Formula & Method & Remark & E$_{v}$(film) - E$_{v}$(substrate) [eV] \\
\hline
film of Pnma LaLuO$_{3}$(100) on Pa$\bar{3}$ FeS$_{2}$(100) & ML-r2SCAN+rVV10 with HSE06 band edges & - & -1.31 \\
R-3m KNdS2(10-14) on I-42d CuInSe2(101) & ML-r2SCAN+rVV10 with HSE06 band edges & 4f levels left out & -0.91 \\
Cccm SrGa2Te4(010) on I41/amd BaCu2O2(100) & ML-r2SCAN+rVV10 with HSE06 band edges & - & 0.32 \\
film of Fm$\bar{3}$m ThO$_{2}$(110) on F$\bar{4}$3m BP(110) & ML-r2SCAN+rVV10 with HSE06 band edges & - & -1.32 \\